Surrogate-model predictions

monoclinic gallium(III) oxide, gallium-site boron neighboring oxygen-site carbon by estimated hybrid DFT (HSE06) → Eb ((B_Ga-C_O)[-2] from B_Ga[0] + C_O[-2], positive means attraction) 0.22 eV
α-gallium nitride, gallium-site tin neighboring interstitial carbon by surrogate hybrid DFT (HSE06) (remark: shallow levels aren't counted) → acceptor level (0/-1) below Ec 0 eV
diamond cubic Si in Fd-3m, Pd on Si's site next to Sc on Si's site by ML-hybrid DFT (HSE06) → Eb (neutral pair from neutral constituents, positive means attraction) 1.33 eV
beta-Si3N4 in P63/m, Ag on Si's site next to P on N's site by ML-estimated hybrid DFT (HSE06) (remark: shallow levels aren't counted) → triple acceptor level (-2/-3) above Ev 3.67 eV
zirconium dioxide in P21/c, Al_i migration, monoclinic, singly positive by estimated hybrid DFT (HSE06) → migration barrier 2.4 eV
cubic zinc telluride, zinc-site aluminum neighboring zinc-site calcium by surrogate hybrid DFT (HSE06) → Eb (Fermi level at the valence band maximum, positive means attraction) 0.09 eV
bixbyite indium(III) oxide, oxygen-site sulfur neighboring oxygen-site sulfur by estimated hybrid DFT (HSE06) → Eb ((S_O-S_O)[+2] from S_O[0] + S_O[+2], positive means attraction) 1.04 eV
copper(I) oxide in Pn-3m, Ti_i migration, cuprite, doubly positive by ML-estimated DFT (r2SCAN) → migration barrier 0.67 eV
alpha-aluminum oxide in R-3c, interstitial nickel neighboring interstitial nickel by ML-predicted hybrid DFT (HSE06) (remark: shallow levels aren't counted) → double donor level (+2/+1) below Ec 4.34 eV
h-boron nitride in P63/mmc, boron-site hafnium neighboring interstitial manganese by surrogate hybrid DFT (HSE06) → Eb (neutral pair from neutral constituents, positive means attraction) 2.26 eV
cubic yttria, yttrium-site beryllium neighboring oxygen-site nitrogen by ML-estimated hybrid DFT (HSE06) → Eb ((Be_Y-N_O)[+5] from Be_Y[+1] + N_O[+4], positive means attraction) 2.33 eV
monoclinic hafnia in P21/c, hafnium-site manganese neighboring interstitial fluorine by ML-hybrid DFT (HSE06) (remark: shallow levels aren't counted) → double acceptor level (-1/-2) above Ev 2.14 eV
4H-silicon carbide, carbon-site chlorine neighboring carbon-site fluorine by ML-predicted hybrid DFT (HSE06) (remark: shallow levels aren't counted) → transition level (+4/+3) above Ev 1.18 eV
rhombohedral perovskite LAO, oxygen-site arsenic neighboring lanthanum-site copper by estimated hybrid DFT (HSE06) (remark: shallow levels aren't counted) → transition level (+7/+5) above Ev 0.2 eV
ceria (cerium dioxide) in Fm-3m, oxygen-site nitrogen neighboring cerium-site tungsten by ML-estimated hybrid DFT (HSE06) → Eb ((N_O-W_Ce)[+7] from N_O[+5] + W_Ce[+2], positive means attraction) -0.45 eV
cubic gallium arsenide, gallium-site rhenium neighboring interstitial lithium by surrogate hybrid DFT (HSE06) → Eb (neutral pair from neutral constituents, positive means attraction) 0.61 eV
germanium-I, gallium on a lattice site neighboring tungsten on a lattice site by ML-estimated hybrid DFT (HSE06) (remark: shallow levels aren't counted) → donor level (+1/0) above Ev 0.67 eV
germania in P3121, P_i migration, α-quartz, singly positive by ML-estimated DFT (r2SCAN) → migration barrier 1.36 eV
La2O3 in P-3m1, P migration by the interstitial mechanism, hexagonal, charge +3 by surrogate hybrid DFT (HSE06) → migration barrier 1.85 eV
tetragonal rutile tin dioxide, tin-site barium neighboring interstitial chlorine by ML-predicted hybrid DFT (HSE06) (remark: shallow levels aren't counted) → donor level (+1/0) below Ec 2.12 eV
carbon in Fd-3m, Cd_i migration, diamond-cubic, net charge 0 by ML-estimated DFT (r2SCAN) → migration barrier 4.04 eV
wurtzite aluminum nitride, nitrogen-site arsenic neighboring aluminum-site lithium by estimated hybrid DFT (HSE06) → Eb ((As_N-Li_Al)[+1] from As_N[+1] + Li_Al[0], positive means attraction) 3.62 eV
HZO in Pc, hafnium-site rhenium neighboring a vacancy on the oxygen sublattice, compositionally ordered alloy by ML-predicted hybrid DFT (HSE06) → Eb ((Re_Hf-V_O)[-3] from Re_Hf[-2] + V_O[-1], positive means attraction) 1.47 eV
zinc-blende indium phosphide, phosphorus-site gallium neighboring phosphorus-site gallium by ML-predicted hybrid DFT (HSE06) → Eb ((Ga_P-Ga_P)[+2] from Ga_P[+1] + Ga_P[+1], positive means attraction) 1.03 eV